Surrogate-model predictions for known or invented materials

At the ML-DFT-r2SCAN level, cubic SrTiF6(100) surface (space group Fm-3m, #225) (from the bulk band edges) shows an ionization potential of 9.82 eV.

According to ML-DFT-HSE06, orthorhombic BaVOF4(100) surface (space group Fdd2, #43) (from the bulk band edges) has an ionization potential of 7.42 eV.

According to ML-DFT-HSE06, monoclinic PuInPtO5(100) surface (space group Pm, #6) (from the bulk band edges) has an ionization potential of 5.78 eV.

According to ML-DFT-HSE06, rhombohedral NaLi3BaY6O12(01-12) surface (space group R-3, #148) (from the bulk band edges) has an ionization potential of 5.38 eV.

At the ML-DFT-r2SCAN level, the (201) surface of Sr3NiO4 (space group Cmmm) (from the bulk band edges) shows an ionization potential of 3.52 eV.

According to ML-r2SCAN+rVV10, trigonal Sr3Al7Ga3Si3Te4S18(01-11) surface (space group P3, #143) (from the bulk band edges) has an ionization potential of 5.70 eV.

According to ML-DFT-HSE06, monoclinic Li4Sn2OsPtO10(001) surface (space group C2, #5) (from the bulk band edges) has an ionization potential of 4.79 eV.

According to ML-r2SCAN+rVV10, triclinic CsKGeSe3(01-1) surface (space group P1, #1) (from the bulk band edges) has an ionization potential of 4.51 eV.

At the ML-DFT-r2SCAN level, monoclinic C15H13N5O2(100) surface (space group Pc, #7) (from the bulk band edges) shows an ionization potential of 5.19 eV.

At the ML-DFT-HSE06 level, the (041) surface of Li4SnO4 (space group Cmcm) (from the bulk band edges) shows an ionization potential of 6.49 eV.

At the ML-DFT-r2SCAN level, trigonal NaLiMg3S4(10-11) surface (space group P3m1, #156) (from the bulk band edges) shows an ionization potential of 5.36 eV.

According to ML-DFT-HSE06, trigonal KInPaCl6(0001) surface (space group P-31c, #163) (from the bulk band edges) has an ionization potential of 5.54 eV.

According to ML-r2SCAN+rVV10, triclinic Tl4Nb2S11(02-1) surface (space group P-1, #2) (from the bulk band edges) has an ionization potential of 5.11 eV.

At the ML-DFT-r2SCAN level, monoclinic KRhP2O7(001) surface (space group P21/c, #14) (from the bulk band edges) shows an ionization potential of 6.72 eV.

At the ML-DFT-r2SCAN level, orthorhombic CaZrO3(111) surface (space group Pnma, #62) (from the bulk band edges) shows an ionization potential of 6.42 eV.

At the ML-r2SCAN+U level, monoclinic Cu8Al15RhO32(110) surface (space group C2/m, #12) (from the bulk band edges) shows an ionization potential of 5.67 eV.